Values estimated by a neural network for known or invented materials:

Q: What does ML-r2SCAN+rVV10 give for Ag(111)/B-terminated aluminium diboride-type MgB2(0001) (remark: this method failed a lab check)?
A: The interface separation energy is 2.74 J/m2.

Task: estimate the ML-r2SCAN+rVV10 with HSE06 band edges result for Li on Zn's site in Zn5Te4S (Imm2) (in the growth that favours it most) (remark: further charges may be stable).
Answer: defect formation energy E^f for a mid-gap Fermi level -0.28 eV

Task: estimate the ML-r2SCAN meta-GGA result for Ga5Al3B4 (P-43m).
Answer: predicted band-gap energy 0.00 eV

Q: What does ML-r2SCAN meta-GGA give for crystalline Zr3HfN4 in contact with a-ZrO2 (remark: a learned potential made the glass; this method failed a lab check)?
A: The effective workfunction Φ_eff is 3.44 eV.

Task: estimate the ML-r2SCAN meta-GGA result for CaTaCl6 (P-31c).
Answer: predicted band-gap energy 0.46 eV

Q: What does ML-r2SCAN meta-GGA give for the (110) surface of CdGeN2 (Pna21)?
A: The surface energy per unit area is 1.66 J/m2.

Q: What does an ML model of the study of adsorption in HSE06 (starting from r2SCAN's structures) give for the USnFe(100) surface (F-43m)?
A: The E_ads(O) from HSE06 is -1.47 eV.

Task: estimate the ML-r2SCAN meta-GGA result for SrMo2O5(SeO3)2 (C2221).
Answer: ε(0) 11.4

Task: estimate the ML-r2SCAN meta-GGA result for a single barium impurity atom in alpha-tungsten.
Answer: ΔH_sol (elemental solute reference) 7.27 eV

Q: What does ML-r2SCAN with HSE06 band edges give for YGa6/β-Ga2O3(001) (remark: this method failed a lab check)?
A: The n-type Schottky barrier is 0.20 eV.

Q: What does ML-r2SCAN meta-GGA give for Sr2InAlO5 (Pbcn)?
A: The predicted band-gap energy is 3.12 eV.

Q: What does ML-r2SCAN meta-GGA give for Ca8Cu3Al4B5 (Immm)?
A: The plasma frequency ω_p is 2.83 eV.

Task: estimate the ML-OFR2 result for V3WC (C2/m).
Answer: predicted band-gap energy 0.00 eV

Task: estimate the ML-r2SCAN+rVV10 result for amorphous Ge54As8S28Se10 (remark: a learned potential made the glass).
Answer: material density 4.28 g cm⁻³

Task: estimate the ML-r2SCAN+rVV10 result for glassy S-Se-Zr (23 at.% Se and 22 at.% Zr, balance S) (remark: a learned potential made the glass).
Answer: formation energy E_f -0.85 eV/atom

Task: estimate the ML-r2SCAN meta-GGA result for Ga and Bi on each other's sites in BiGa3As4 (P-43m) (charge: 0).
Answer: energy cost of swapping two nearby atoms -0.17 eV

Q: What does ML-HSE06 hybrid DFT give for Mg4O7 (Immm) (remark: without LO-TO splitting)?
A: The ω_max(Γ) is 999 cm^-1.

Q: What does ML-r2SCAN meta-GGA give for CaAg5In7 (Imm2)?
A: The shear modulus μ is 22.8 GPa.

Task: estimate the ML-r2SCAN meta-GGA result for Sr6GaO8 (Fm-3m) (remark: without LO-TO splitting).
Answer: ω_max(Γ) 484 cm^-1

Task: estimate the ML-r2SCAN with hybrid band edges result for the MoTe2 monolayer–a-Ti0.9Zr0.1O2 interface (remark: a learned potential made the glass; this method failed a lab check).
Answer: barrier height for electrons going from the semiconductor to the insulator -0.08 eV

Q: What does ML-r2SCAN meta-GGA give for RbSr(CO3)F (P-62m)?
A: The electronic dielectric constant is 2.34.

Q: What does ML-r2SCAN+rVV10 give for YZnInTe3 (Cmcm)?
A: The predicted band-gap energy is 1.14 eV.

Task: estimate the ML-r2SCAN+rVV10 result for bilayer Pb2As2S5 (remark: this method failed a lab check).
Answer: separation energy per unit area 0.307 J/m2

Q: What does ML-r2SCAN+rVV10 give for C5H4TlF3N2O3S (C2/c)?
A: The hole effective mass m_p* is 4.9 m_0.